- Ba6ScAgTe3Se5 [P1]: ML-r2SCAN+rVV10 hole effective mass m_h* 1.6 mₑ
- AlRe3O12 [R3c]: ML-r²SCAN hole effective mass m_h* 11 mₑ
- AuScS2 [P2/c]: ML-r²SCAN hole effective mass m_h* 0.5 mₑ
- C2H4Li2N2O6S [P2_1/c]: ML-r2SCAN+rVV10 hole effective mass m_h* 16 mₑ